Estimates, from a fitted model

ML-estimated a lattice parameter [Å]
Sr2.9Sn0.1O4 (I41/amd): 8.7
NdSi2Cu2 (I4/mmm): 4.09
FeH4N2 (I4_1/acd): 8.9
H7I4N (R3c): 8.9
Sr2VNbO6 (I4/m): 5.07
BH2 (Fm-3m): 6.9
LiTl3W2O8 (P63mc): 7.3
FeCu3 (I4/mmm): 3.78
Ce4RuSi (F-43m): 12.4
Mn23Nd6 (Fm-3m): 7.0
CuMg (P6_3/mmc): 3.40
TiSnPd (P6_3/mmc): 5.65
Sr2ZrIrO6 (Fm-3m): 6.5
ordered Li2.5K0.5O2 (P4_2/nmc): 4.93
La2Cd5.1Au11.9 (P6_3/mmc): 7.9
Lu2Ge2NiGa4 (I4/mmm): 4.11
YBi2O4F (P4/mmm): 3.88
CeCuP2 (P4/nmm): 4.02
Ca5As3F (P6_3/mcm): 7.7
Ba0.46Ca1.54MgMoO6 (I4/m): 6.5
CdCu2GeSe3.7Te0.3 (I-42m): 5.77
EuFe2As1.64P0.36 (I4/mmm): 3.94
AuNbSe2 (P6_3/mmc): 3.56
CuGa0.67In0.33Te2 (I-42d): 6.17
Fe0.17Co0.83Ga2O4 (Fd-3m): 8.2
ZrGa2Sn (Fm-3m): 4.25
KBa4Ta3O12 (P63mc): 5.75
ErCu5.03Ga6.97 (I4/mmm): 8.2
V2F (P6_3/mmc): 3.84
TiCuGeS4 (Fd-3m): 9.9
Fe4YSb12 (Im-3): 9.1
Sb3Pd13 (Fd-3m): 6.8